Estimated by a model fitted to DFT

| Formula | Symmetry | Case | Theory | Result |
|---|---|---|---|---|
| β-Ga2O3 | C2/m | Mo on Ga's site next to interstitial Cu | ML-predicted HSE06 | complex binding energy, Mo_Ga(0) + Cu_i(-1) → Mo_Ga–Cu_i(-1) 0.47 eV |
| 4H-SiC | - | nearest-neighbour pair of F at a site normally held by Si and a single P atom replacing Si | surrogate HSE06 | binding energy of the pair in charge state -1 1.64 eV |
| α-SnO | P4/nmm | Be on Sn's site next to N on O's site | ML-HSE06 | binding energy, neutral complex from neutral partners 0.44 eV |
| baddeleyite-type HfO2 | - | first-neighbour pair formed by Be occupying one Hf site and S on the O sublattice | surrogate HSE06 | binding energy of the -2 complex 1.65 eV |
| h-BN | - | extra C atom between lattice sites in the first coordination shell of the Mn_B substitutional defect | estimated HSE06 | binding energy (Fermi level at the valence band's top) -0.28 eV |
| baddeleyite (ZrO2) | - | substitutional Ge impurity at the Zr site adjacent to interstitial vanadium | ML-estimated DFT-HSE06 | binding energy (positive if they attract) (Ge_Zr(0) + vanadium_i(+2) → Ge_Zr–vanadium_i(+2)) 0.71 eV |
| bixbyite Sc2O3 | - | 1NN complex of the Hf_Sc substitutional defect with an extra Cu atom between lattice sites | estimated HSE06 | pair binding energy (Hf_Sc(+1) + Cu_i(-1) → Hf_Sc–Cu_i(0)) 0.76 eV |
| α-Al2O3 | R-3c | nearest-neighbor pair of an extra, interstitial O atom and Be substituting for Al | ML-estimated HSE06 | binding energy of the neutral pair 1.6 eV |
| silicon | - | As on Si's site next to interstitial Mn | surrogate HSE06 | binding energy when E_F lies at the conduction band's bottom 0.36 eV |
| α-quartz SiO2 | P3221 | single Cu interstitial in the first coordination shell of a single K interstitial | ML-predicted HSE06 | E_B (neutral) 4.17 eV |
| zinc-blende AlAs | F-43m | Cl on As's site next to interstitial H | ML-estimated HSE06 | energy released by the reaction Cl_As(+2) + H_i(+1) → Cl_As–H_i(+3) -0.46 eV |
| tetragonal SrTiO3 | I4/mcm | C at a site normally held by O with the Mg-on-Ti substitution as its nearest neighbour | estimated HSE06 | binding energy (positive if they attract) (Fermi level at the host's own trapped hole's level) 0.36 eV |